Estimates, from a fitted model

Columns: ML-estimated heat of formation [eV atom⁻¹]; ML-estimated atomic volume [Å³ per atom]; ML-estimated melting point [K]; ML-estimated bulk modulus B [GPa]
Na8Al2Se7 = -1.29 25 1134 26
SrNi2 [Fd-3m] = -0.09 16.9 1252 80
LiNdF4 = -4.04 12.5 1132 78
iridium monoboride = -0.23 10.3 1915 280
orthorhombic PrPO3 [Pnma, no. 62] = -3.19 13.6 1601 100
ScW2 = -0.03 18.1 2689 200
Cs3Sn = -0.21 56 620 8
Cr3Ge7 = -0.03 14.8 1100 110